Machine-learning estimates, not calculations

## 3C-SiC [F-43m], H_i-Na_i pair
surrogate HSE06 results
complex binding energy with E_F at the valence band's top: -0.15 eV

## diamond cubic Si [Fd-3m], Cr_i interstitial paired with a nickel atom at an interstitial site
surrogate HSE06 results
binding energy of the complex formed via Cr_i(0) + Ni_i(0) → Cr_i–Ni_i(0): 0.3 eV

## Ge-I, Au on the Ge sublattice as a nearest neighbour of the Na_i defect
ML-estimated HSE06 results
binding energy with pair and constituents neutral: 1.05 eV

## Hf0.5Zr0.5O2 in hafnia's polar orthorhombic form, with Hf and Zr in alternate (001) planes, La_Hf-Fe_i complex
surrogate HSE06 results
binding energy (positive if they attract) (La_Hf(-1) + Fe_i(-2) → La_Hf–Fe_i(-3)): 0.22 eV

## rutile TiO2, complex of a Sr_Ti substitution and a Ti vacancy
ML-HSE06 results
binding energy of the -4 complex: 0.89 eV

## InGaZnO4 [P2/m], S_O-V_Zn pair, an ordered alloy
surrogate HSE06 results
fixed-charge binding energy for S_O(0) + v_Zn(-2) → S_O–v_Zn(-2): 0.71 eV

## ZrSiO4 [I41/amd], complex of a Ca_Si substitution and gallium substituting for silicon
estimated HSE06 results
binding energy (positive if they attract) (between neutral defects): 0.76 eV

## quartz (SiO2) [P3221], Cu_i defect paired with a vacancy left by a missing O atom at nearest-neighbour distance
estimated HSE06 results
binding energy when E_F lies at mid-gap: 0.85 eV

## bixbyite Sc2O3, complex of As occupying one Sc site and an extra K atom between lattice sites at nearest-neighbour separation
surrogate HSE06 results
binding energy for all-neutral constituents: 1.6 eV

## zinc-blende InP [F-43m], first-neighbour pair formed by the Ag_In substitutional defect and P substituting for In
ML-HSE06 results
pair binding energy (Ag_In(-2) + P_In(+2) → Ag_In–P_In(0)): 1.26 eV

## monoclinic HfO2, complex of silicon at a hafnium site and interstitial cobalt
ML-predicted HSE06 results
Fermi-level-dependent binding energy at the host's own trapped hole's level: 0.76 eV

## wurtzite GaN [P63mc], Al on Ga's site next to interstitial C
surrogate HSE06 results
fixed-charge binding energy (q = 0): 0.22 eV

## zinc-blende ZnS, nearest-neighbor pair of substitutional Sr on the Zn sublattice and Ag on the Zn site
ML-predicted HSE06 results
energy released by the reaction Ag_Zn(0) + Sr_Zn(0) → Ag_Zn–Sr_Zn(0): 0.12 eV

## zinc-blende ZnTe, Cu on Zn's site next to interstitial Ni
ML-predicted HSE06 results
binding energy of the pair in charge state 0: 0.58 eV

## alpha-Al2O3 [R-3c], F_O substitutional defect and a single O interstitial side by side
estimated HSE06 results
binding energy at E_F = the valence band's top: -0.31 eV

## monoclinic ZrO2 [P21/c], N occupying one O site and the As-on-Zr substitution on neighbouring sites
surrogate HSE06 results
energy released by the reaction As_Zr(+1) + N_O(+4) → As_Zr–N_O(+5): 0.42 eV

## wurtzite AlN [P63mc], one Y atom in place of a host Al atom as a nearest neighbour of Ta on the Al sublattice
surrogate HSE06 results
energy lowering upon pairing, Ta_Al(+1) + Y_Al(0) → Ta_Al–Y_Al(+1): 0.27 eV

## molybdenite (MoS2) [P63/mmc], vacancy on the S sublattice in the first coordination shell of substitutional La on the Mo site
ML-HSE06 results
fixed-charge binding energy (q = +1): 1.41 eV

## zinc-blende GaAs, first-neighbour pair formed by the Se_As substitutional defect and interstitial Na
ML-predicted HSE06 results
energy released by the reaction Se_As(+1) + Na_i(+1) → Se_As–Na_i(+2): -0.4 eV

## SiGe, ordered as zinc blende (the real alloy is random), Ga_Si-Zn_Si complex
estimated HSE06 results
binding energy associated with Ga_Si(-1) + Zn_Si(0) + h⁺ → Ga_Si–Zn_Si(0): 0.14 eV

## wurtzite ZnO [P63mc], first-neighbour pair formed by the O monovacancy and one Zn atom in an interstitial position
surrogate HSE06 results
complex binding energy for total charge +2: 0.85 eV

## rhombohedral LaAlO3, nearest-neighbour configuration of one Mo atom in place of a host Al atom and an extra H atom between lattice sites
ML-HSE06 results
binding energy when E_F lies at the conduction band's bottom: 0.48 eV

## bixbyite Y2O3, complex of the F-on-O substitution and substitutional C on the O site at nearest-neighbour separation
surrogate HSE06 results
pair binding energy (C_O(+1) + F_O(+1) → C_O–F_O(+2)): -0.01 eV

## β-Si3N4 [P63/m], Sn_Si-K_i complex
ML-predicted HSE06 results
binding energy (positive if they attract) (Sn_Si(-2) + K_i(-1) → Sn_Si–K_i(-3)): 0.23 eV

## bixbyite In2O3, Al on In's site next to Sc on In's site
estimated HSE06 results
fixed-charge binding energy (q = +1): 0.15 eV

## beta-Ga2O3 [C2/m], nearest-neighbor pair of an extra, interstitial Ni atom and an extra, interstitial H atom
ML-predicted HSE06 results
neutral-state association energy: 0.26 eV